Surrogate-model predictions for materials that may not exist (not calculations).

Mo9Se11 [P63/m] by ML-r²SCAN => intraband plasma frequency 0.88 eV
monoclinic Pd<sub>2</sub>SnCu<sub>4</sub>Al<sub>3</sub>La<sub>2</sub>Ca<sub>6</sub> [#12] by ML-r²SCAN => intraband plasma frequency 2.60 eV
monoclinic Ir<sub>3</sub>PdSe<sub>4</sub> [#10] by ML-r²SCAN => intraband plasma frequency 3.57 eV
tetragonal PbZn<sub>4</sub>Li<sub>2</sub> [#136] by ML-r²SCAN => intraband plasma frequency 5.11 eV
MnNiIr6 [Ama2] by ML-r²SCAN => intraband plasma frequency 3.53 eV
VMnRuZn [F-43m] by ML-r²SCAN => intraband plasma frequency 3.71 eV
cubic Sc<sub>2</sub>La<sub>3</sub>Sb<sub>5</sub> [#225] by ML-r2SCAN+rVV10 => intraband plasma frequency 1.52 eV
hexagonal TlRh [#191] by ML-r2SCAN+rVV10 => intraband plasma frequency 4.71 eV
orthorhombic Al<sub>4</sub>ZrMo [#63] by ML-r²SCAN => intraband plasma frequency 3.05 eV
tetragonal PtTa<sub>4</sub> [#87] by ML-r2SCAN, from the Fermi surface => directionally averaged Drude plasma energy 4.71 eV
Gd7Mn14Ni3Ge2Te14 [Pmm2] by ML-r²SCAN => r2SCAN plasma frequency 0.99 eV
cubic SnAuLa [#221] by ML-r²SCAN => intraband plasma frequency 2.32 eV
CrTi3Se6S2 [Cm] by ML-r2SCAN+rVV10 => intraband plasma frequency 1.65 eV
orthorhombic SnNiO [#29] by ML-r²SCAN => intraband plasma frequency 1.19 eV
monoclinic Ag<sub>12</sub>Zn<sub>3</sub>Ca<sub>3</sub>S<sub>2</sub> [#11] by ML-r2SCAN, from the Fermi surface => directionally averaged Drude plasma energy 3.75 eV
rhombohedral GaAg<sub>3</sub>Te<sub>2</sub> [#160] by ML-r²SCAN => r2SCAN plasma frequency 1.67 eV
LaMgPt4Ga2 [R-3m] by ML-r²SCAN => intraband plasma frequency 4.85 eV
monoclinic Pd<sub>2</sub>Te<sub>2</sub>Se [#11] by ML-r²SCAN => intraband plasma frequency 3.58 eV
orthorhombic OsCo<sub>4</sub>Mn<sub>2</sub>W [#38] by ML-r²SCAN => intraband plasma frequency 2.50 eV
orthorhombic Mg<sub>2</sub>Pd<sub>2</sub>Sr<sub>3</sub>Ge<sub>4</sub> [#71] by ML-r²SCAN => intraband plasma frequency 3.24 eV
Pt2RhTe4 [Imma] by ML-r²SCAN => intraband plasma frequency 3.37 eV
SmCo2P2 [I4/mmm] by ML-r²SCAN => intraband plasma frequency 4.27 eV
Re2Rh [Cmcm] by ML-r2SCAN+rVV10 => intraband plasma frequency 5.63 eV
hexagonal RhRu<sub>5</sub> [#189] by ML-r²SCAN => intraband plasma frequency 7.13 eV